PtS₂ monolayer supported on AuAl₂(111) | ML-r2SCAN+rVV10 | unrelaxed work of separation W_sep: 1.1 J/m2
PtS₂ monolayer supported on PdTe₂ | ML-r2SCAN+rVV10 | unrelaxed work of separation W_sep: 0.3 J/m2